Within ML-HSE06, Ag2As3SbSe2Si2 (space group Imm2) is found to have an estimated electronic band gap of 0.40 eV.